Task: estimate the ML-r2SCAN with HSE06's shift result for amorphous Bi₀.₅₇Mg₀.₂Y₀.₁₂In₀.₁₁O₁.₄ (remark: a learned potential made the glass; this method failed a lab check).
Answer: predicted Tauc gap 3.18 eV

Q: What does ML-r²SCAN give for a neutral Rh vacancy (V(Rh)) in Rh₂Sn₃ (space group P4̄c2, no. 116) (μ_Rh at the Rh-rich limit)?
A: The formation energy is 1.74 eV.

Task: estimate the ML-r²SCAN result for Sc5Bi18IrO36 (space group P-3).
Answer: bulk modulus 63 GPa

Q: What does ML-r2SCAN+rVV10 with HSE06 band edges give for the GaSe(0001) [P6₃/mmc]/polar orthorhombic ZrO₂(100) interface?
A: The valence offset (film less substrate) is 2.76 eV.